# Learned estimates of DFT results for real and hypothetical materials (not simulated directly)

At the ML-r²SCAN+rVV10 level, Ir3La8Te4S in P2/m shows a resistivity times mean free path along worst axis of 45.6 ×10⁻¹⁶ Ω m².
At the ML-r2SCAN meta-GGA level, Zn4IrZr5 in P4/mmm shows a resistivity times mean free path along worst axis of 51 ×10⁻¹⁶ Ω m².
According to ML-r²SCAN+rVV10, TbGeBi in Cmcm has a resistivity times mean free path along worst axis of 66 ×10⁻¹⁶ Ω m².
According to ML-r2SCAN meta-GGA, Ta8Fe4CuB7 in Pm has a resistivity times mean free path along worst axis of 44.1 ×10⁻¹⁶ Ω m².
At the ML-r²SCAN+rVV10 level, InYNd2O in P4/mmm shows a resistivity times mean free path along worst axis of 17.8 ×10⁻¹⁶ Ω m².
According to ML-r2SCAN meta-GGA, AlIr2TiLa in I-4m2 has a resistivity times mean free path along worst axis of 19.1 ×10⁻¹⁶ Ω m².
According to ML-r²SCAN+rVV10, Y3NiSe3 in P21/m has a resistivity times mean free path along worst axis of 118 ×10⁻¹⁶ Ω m².
According to ML-r2SCAN meta-GGA, Sn5Ni6Cu6Mg3Ca2 in P3m1 has a resistivity times mean free path along worst axis of 31.9 ×10⁻¹⁶ Ω m².
According to ML-r2SCAN meta-GGA, CaPtAuNi2 in P4/nmm has a resistivity times mean free path along worst axis of 19.9 ×10⁻¹⁶ Ω m².
At the ML-r2SCAN meta-GGA level, Ga4CuIr3Y2 in P-4m2 shows a resistivity times mean free path along worst axis of 28.4 ×10⁻¹⁶ Ω m².
At the ML-r2SCAN meta-GGA level, In5Pt3Au in C2/c shows a resistivity times mean free path along worst axis of 15.4 ×10⁻¹⁶ Ω m².
According to ML-r2SCAN meta-GGA, Rh4La11Ge6 in C2/m has a resistivity times mean free path along worst axis of 80 ×10⁻¹⁶ Ω m².